# ML estimates for known or invented materials (not first-principles results)

According to ML-r2SCAN+rVV10, orthorhombic CsLaZnTe₃(010) (space group Cmcm) has an IP of 3.3 eV.
At the ML-r²SCAN level, tetragonal BeGaAlSe₄(100) (space group I4̄) shows an IP of 6.1 eV.
At the ML-r²SCAN level, trigonal In₂Cr₂VS₆(0001) (space group P3̄1m) shows an IP of 4.2 eV.
At the ML-r2SCAN+U level, rhombohedral BaNiO₂(101̄4) (space group R3̄m) shows an IP of 3.2 eV.
According to ML-r2SCAN+rVV10, trigonal CsTh₂Sb₃(0001) (space group P3̄m1) has an IP of 1.6 eV.
According to ML-r²SCAN, tetragonal lead(II) chromate(310) (space group I422) has an IP of 7.2 eV.
At the ML-r2SCAN+rVV10 level, the (0001) surface of MgZnP2Te6 (space group P-31c) shows an IP of 5.5 eV.
At the ML-r2SCAN+U+rVV10 level, the (110) surface of Cu6TaO8Cl (space group Fm-3m) shows an IP of 6.1 eV.
At the ML-r2SCAN+U level, monoclinic CuNi₄O₅(501̄) (space group P2₁/m) shows an IP of 4.8 eV.
According to ML-r2SCAN+rVV10, monoclinic Ge₂TeSe(001) (space group P2₁/m) has an IP of 4.6 eV.
At the ML-r²SCAN level, triclinic Ba₂Sr₄SnSeO₁₁(011) (space group P1̄) shows an IP of 3.9 eV.
According to ML-r²SCAN, the (110) surface of Cu2BaGeTe2S2 (space group Pmn21) has an IP of 4.4 eV.